Approximate values: calculated results with some random noise added.

The segregation energy ΔE_seg vs. bulk for Si-site P at the junction of amorphous Ti0.50(Si,Ge)0.50 with Si0.5Ge0.5 (sample no. 3, layer 2, site no. 2, local environment: 2 Ge, 2 Si), according to approximate r²SCAN (VASP, relaxed), is -0.91 eV.
The approximate HSE06 with spin–orbit coupling value of the segregation energy ΔE_seg vs. bulk for the P-on-Si defect in atomic layer 5 (site 1, next to 4 Si atoms) of the Si/amorphous Ti0.50Si0.50 junction, sample 11 is about -0.25 eV.
For reference, the approximate HSE06 with spin–orbit coupling segregation energy ΔE_seg vs. bulk for the Sb-on-Si defect in atomic layer 4 (site 1, next to 4 Si atoms) of the Si/amorphous Mo0.33Si0.67 junction, sample 2 is about -0.71 eV.
As for sample 3 of the Si0.5Ge0.5/amorphous Ni0.50(Si,Ge)0.50 junction with Si replaced by In at site 3 of plane 3 (neighbour shell of 1 Ni, 1 Ge and 3 Si), the segregation energy ΔE_seg vs. bulk with approximate r²SCAN (VASP, relaxed, spin orbit: False) comes out at -0.91 eV.
The segregation energy ΔE_seg vs. bulk for B for Si in plane 2 (site 2, with 1 Ti and 3 Si as neighbours) at a contact of amorphous Ti0.50Si0.50 on Si, sample 16, according to approximate r²SCAN (VASP, relaxed, k points: 4), is -0.42 eV.
Evaluating the segregation energy ΔE_seg vs. bulk for substitutional In on Ge site 3, coordinated by 3 Ti, 1 Ge and 2 Si, in atomic layer 1 of the Si0.5Ge0.5/amorphous Ti0.62(Si,Ge)0.38 interface (sample 3) with approximate HSE06 (VASP, unrelaxed) gives about -0.6 eV.
Result for the B-on-Si defect in atomic layer 3 (site 2, next to 4 Si atoms) of the Si/amorphous Ni0.50Si0.50 junction, sample 1, approximate HSE06 with spin–orbit coupling level, segregation energy ΔE_seg vs. bulk: about -0.56 eV.
Property: segregation energy ΔE_seg vs. bulk; system: Al for Si in plane 1 (site 3, with 1 Ti and 3 Si as neighbours) at a contact of amorphous Ti0.33Si0.67 on Si, sample 4; approximate HSE06 with spin–orbit coupling value: about -1.2 eV.
Checked the approximate HSE06 (Ansatz, unrelaxed) segregation energy ΔE_seg vs. bulk for P for Si in plane 2 (site 4, with 4 Si as neighbours) at a contact of amorphous Pt0.50Si0.50 on Si, sample 2 and got about -0.9 eV.
This section concerns S substituting for Si in atomic layer 2 of the interface between amorphous Ti0.50Si0.50 and Si (site 2, coordinated by 1 Ti and 4 Si, sample 26), whose segregation energy ΔE_seg vs. bulk in approximate HSE06 with spin–orbit coupling is about -1.9 eV.
For the segregation energy ΔE_seg vs. bulk for Sb substituting for Si in atomic layer 2 of the interface between amorphous Co0.50Si0.50 and Si (site 4, coordinated by 1 Co and 4 Si, sample 2), the approximate r²SCAN (VASP, relaxed) value is about -1.0 eV.
Approximate r²SCAN (VASP, relaxed, force limit: 0.01) puts the segregation energy ΔE_seg vs. bulk for the in-film Se-on-Si substitution with 5 Ti and 3 Si neighbours at the a-Ti0.50Si0.50-on-Si contact (site 14, wide sample 5) at -1.46 eV.
As for the in-film Ga-on-Si substitution with 6 Ti and 4 Si neighbours at the a-Ti0.50Si0.50-on-Si contact (site 20, wide sample 3), the segregation energy ΔE_seg vs. bulk with approximate HSE06 with spin–orbit coupling comes out at -0.9 eV.
We report the approximate r²SCAN (VASP, relaxed) segregation energy ΔE_seg vs. bulk for the In-on-Si defect in atomic layer 5 (site 1, next to 4 Si atoms) of the Si/amorphous Ti0.50Si0.50 junction, sample 2 as about -0.75 eV.
Question: For Sb substituting for Si in atomic layer 2 of the interface between amorphous Co0.50Si0.50 and Si (site 4, coordinated by 1 Co and 4 Si, sample 2), what is the segregation energy ΔE_seg vs. bulk in approximate r²SCAN (VASP, relaxed, cells: 2, spin orbit: False)? Answer: about -0.8 eV.
Evaluating the segregation energy ΔE_seg vs. bulk for Si-site B at the junction of amorphous Ti0.50(Si,Ge)0.50 with Si0.5Ge0.5 (sample no. 6, layer 3, site no. 1, local environment: 2 Ge, 2 Si) with approximate r²SCAN (VASP, relaxed, k points: 4) gives about -0.2 eV.
